ML estimates for materials that may not exist (not simulated directly)

We ran ML-r²SCAN with HSE06 band edges on Ni on Si's site in Mg2Si [Fm-3m] (in the growth that favours it most) (remark: further charges may be stable) and found that its defect formation energy E^f for a mid-gap Fermi level is 1.85 eV.
We ran ML-r²SCAN+rVV10 on Mg5SeS4 [R-3m, no. 166] and found that its orientation-averaged linear expansion coefficient α(300 K) is 14.8 ppm/K.
We ran ML-r²SCAN+rVV10 on the (110) surface of Re2VGa [Fm-3m, no. 225] and found that its vacuum work function is 4.92 eV.
When the (101) surface of TlGaTe2 [I4/mcm] is calculated with ML-r2SCAN, the VBM depth below vacuum is 5.06 eV.
When paired Mo-on-Zn and Zn-on-Mo antisites in ZnMoN2 [P63mc, no. 186] (charge: 0) is calculated with ML-r2SCAN, the formation energy of a close antisite pair is 5.39 eV.
We ran ML-r2SCAN on Cu2GeS3 [Imm2] (remark: without LO-TO splitting) and found that its highest Γ-point phonon frequency is 392 1/cm.
When the (100) surface of Mn7Co [P4/mmm, no. 123] is calculated with ML-r2SCAN, the vacuum work function is 3.85 eV.
When crystalline Ta3OsC4 on amorphous ZrO2 with 2 O/nm² between them is calculated with ML-r2SCAN (remark: a learned potential made the glass; this method failed a lab check), the Φm,eff is 4.59 eV.
When Rb3Bi3ZrS8 [R-3m, no. 166] is calculated with ML-r²SCAN+rVV10, the effective mass of a hole (m*h) is 1.07 m_e.
When the crystalline MoN–amorphous HfSiO4 interface is calculated with ML-r2SCAN (remark: a learned potential made the glass), the unrelaxed Wad is 1.39 J/m².
We ran ML-r2SCAN on Zr2AlN [Cmcm, no. 63] and found that its formation energy from the elements is -1.22 eV/atom.
When rhombohedral Ga2O3(0001) with a ZrSiO4(100) overlayer is calculated with ML-r²SCAN+rVV10 with HSE06 band edges, the valence band discontinuity ΔEv (positive if higher in ZrSiO4) is -0.83 eV.
We ran ML-r²SCAN+rVV10 on a Vac_Sc^0 center in ScFeAs2 [I-42d, no. 122] (in the scandium-rich limit) and found that its formation energy is 3.81 eV.
We ran ML-r²SCAN+rVV10 on the (0001) surface of RbMg2Au2Bi [P-3m1] and found that its E_surf is 0.43 J/m².
When NbGe2 in contact with BeTe(110) is calculated with ML-r2SCAN, the interface energy per unit area is 1.21 J/m².
When the (103) surface of Y6Co2Cu [Immm, no. 71] is calculated with ML-r2SCAN, the meta-GGA (r2SCAN) adsorption energy for *H is -1.13 eV.
We ran ML-r²SCAN+rVV10 with HSE06 band edges on Rh(111) on a Sn-terminated CaSnO3(010) substrate and found that its electron Schottky barrier is 1.71 eV.
We ran ML-r²SCAN+rVV10 on R32 Ni3S2(10-11) on F-43m AlP(111)A (remark: this method failed a lab check) and found that its work of separation per unit area is 1.43 J/m².
When the (101) surface of RbRuI3 [Pnma, no. 62] is calculated with ML-r²SCAN+rVV10, the E_surf is 0.24 J/m².
When the (331) surface of CuCo4GaS8 [F-43m, no. 216] is calculated with an ML model of the study of adsorption in HSE06 (starting from r²SCAN+rVV10's structures), the adsorption energy E_ads of CO calculated with the HSE06 hybrid functional is -1.39 eV.
When FrY(CO3)2 [C2/c, no. 15] is calculated with ML-r2SCAN, the orientation-averaged linear expansion coefficient α(300 K) is 11.9 ppm/K.
When CuZn(110) on ZrN(110) (rock salt structure) is calculated with ML-r²SCAN+rVV10 (remark: this method failed a lab check), the interface separation energy is 2.75 J/m².
We ran ML-r²SCAN+rVV10 with HSE06 band edges on KLaS2(0001) with a Zn2SiO4(21-31) overlayer and found that its valence band discontinuity ΔEv (positive if higher in Zn2SiO4) is -1.93 eV.
We ran ML-r2SCAN on BaB2C2O8 [C2/c] and found that its static εr is 7.0.
When the Os3Ru–amorphous Al2O3 interface, interfacial oxygen 7 nm⁻² is calculated with ML-r2SCAN (remark: a learned potential made the glass), the unrelaxed Wad is 1.42 J/m².
We ran ML-r²SCAN+rVV10 on SiTmSe3 [R-3, no. 148] and found that its bulk modulus B0 is 30.1 GPa.
When CuSbAsTe [R-3m, no. 166] is calculated with ML-r²SCAN+rVV10, the bulk modulus B0 is 39.8 GPa.
We ran ML-r2SCAN on amorphous SiO2/HfO2 with an oxide layer of 75% Ce and 25% P (remark: a learned potential made the glass; this method failed a lab check; the HfO2 is largely crystalline) and found that its ΔVt is -0.562 V.
We ran ML-r²SCAN+U+rVV10 on Mo2O2Te3Se4Cl8 [Cc, no. 9] and found that its effective mass of a hole (m*h) is 5.0 m_e.
We ran ML-r²SCAN+U on CaMgFeAsRhO9 [P-31c, no. 163] (at T = 300 K) and found that its isotopically pure κph is 7.4 W/mK.
When the bcc W(100)/CdZnTe2(001) [zincblende (100)] contact, lattice match 3 is calculated with ML-r²SCAN+rVV10 with HSE06 band edges (remark: this method failed a lab check), the electron Schottky barrier is 0.73 eV.
When the Sn0.125Ge0.875–ZnSe0.6875S0.3125 heterointerface, pseudomorphic on Ge(001) is calculated with ML-HSE06 + SOC (remark: this method failed a lab check), the valence band discontinuity ΔEv (positive if higher in Ge0.875Sn0.125) is 1.78 eV.